Task: estimate the ML-DFT (r2SCAN) result for Pb3Ni on amorphous ZrO2 (remark: a learned potential made the glass; this method failed a lab check).
Answer: effective work function 4.17 eV

Q: What does ML-DFT (r2SCAN) give for the interface between crystalline molybdenum monocarbide and a-Al2O3, with 7 O/nm² at the interface (remark: a learned potential made the glass; this method failed a lab check)?
A: The effective work function is 5.03 eV.

Task: estimate the ML-DFT (r2SCAN) result for the interface between ZrCr and a-ZrO2 (remark: a learned potential made the glass; this method failed a lab check).
Answer: effective work function 3.69 eV

Q: What does ML-DFT (r2SCAN) give for the interface between Ni3Cd and a-HfO2 (remark: a learned potential made the glass; this method failed a lab check)?
A: The effective work function is 3.99 eV.

Task: estimate the ML-DFT (r2SCAN) result for the interface between PbRu and a-HfSiO4, with 4.5 O/nm² at the interface (remark: a learned potential made the glass; this method failed a lab check).
Answer: effective work function 4.90 eV

Task: estimate the ML-DFT (r2SCAN) result for ScY on amorphous ZrO2 (remark: a learned potential made the glass; this method failed a lab check).
Answer: effective work function 3.58 eV

Q: What does ML-DFT (r2SCAN) give for the interface between Y3Ru and a-ZrO2, with 4.5 O/nm² at the interface (remark: a learned potential made the glass; this method failed a lab check)?
A: The effective work function is 3.49 eV.

Task: estimate the ML-DFT (r2SCAN) result for the interface between crystalline Ru3Ti and a-HfO2, with 4.5 O/nm² at the interface (remark: a learned potential made the glass; this method failed a lab check).
Answer: effective work function 4.51 eV

Q: What does ML-DFT (r2SCAN) give for the interface between HfRu and a-HfSiO4, with 2 O/nm² at the interface (remark: a learned potential made the glass; this method failed a lab check)?
A: The effective work function is 4.22 eV.

Task: estimate the ML-DFT (r2SCAN) result for the interface between IrSc and a-Al2O3, with 7 O/nm² at the interface (remark: a learned potential made the glass; this method failed a lab check).
Answer: effective work function 4.19 eV

Task: estimate the ML-DFT (r2SCAN) result for the interface between CaMn and a-Al2O3 (remark: a learned potential made the glass; this method failed a lab check).
Answer: effective work function 3.27 eV

Q: What does ML-DFT (r2SCAN) give for the interface between TcPb and a-Al2O3 (remark: a learned potential made the glass; this method failed a lab check)?
A: The effective work function is 4.14 eV.

Task: estimate the ML-DFT (r2SCAN) result for the interface between crystalline Ta3Pd and a-Al2O3 (remark: a learned potential made the glass; this method failed a lab check).
Answer: effective work function 4.09 eV

Q: What does ML-DFT (r2SCAN) give for the interface between InSc and a-Al2O3, with 4.5 O/nm² at the interface (remark: a learned potential made the glass; this method failed a lab check)?
A: The effective work function is 3.67 eV.

Task: estimate the ML-DFT (r2SCAN) result for the interface between AgIr and a-ZrO2 (remark: a learned potential made the glass; this method failed a lab check).
Answer: effective work function 4.13 eV

Q: What does ML-DFT (r2SCAN) give for the interface between CaMo and a-SiO2 (remark: a learned potential made the glass; this method failed a lab check)?
A: The effective work function is 3.02 eV.

Task: estimate the ML-DFT (r2SCAN) result for the interface between crystalline Mo3AlN4 and a-ZrO2, with 4.5 O/nm² at the interface (remark: a learned potential made the glass; this method failed a lab check).
Answer: effective work function 4.70 eV

Q: What does ML-DFT (r2SCAN) give for the interface between crystalline HfNb and a-ZrO2 (remark: a learned potential made the glass; this method failed a lab check)?
A: The effective work function is 3.62 eV.

Task: estimate the ML-DFT (r2SCAN) result for the interface between crystalline TcMoN2 and a-ZrO2 (remark: a learned potential made the glass; this method failed a lab check).
Answer: effective work function 4.00 eV

Q: What does ML-DFT (r2SCAN) give for the interface between Sr3Mo and a-HfO2 (remark: a learned potential made the glass; this method failed a lab check)?
A: The effective work function is 3.25 eV.

Task: estimate the ML-DFT (r2SCAN) result for the interface between Ga3Be and a-ZrO2 (remark: a learned potential made the glass; this method failed a lab check).
Answer: effective work function 3.88 eV

Task: estimate the ML-DFT (r2SCAN) result for the interface between Nb3Y and a-Al2O3 (remark: a learned potential made the glass; this method failed a lab check).
Answer: effective work function 3.47 eV

Task: estimate the ML-DFT (r2SCAN) result for the interface between Pt3Sn and a-ZrO2 (remark: a learned potential made the glass; this method failed a lab check).
Answer: effective work function 4.78 eV

Q: What does ML-DFT (r2SCAN) give for crystalline MoNi on amorphous ZrO2 (remark: a learned potential made the glass; this method failed a lab check)?
A: The effective work function is 4.11 eV.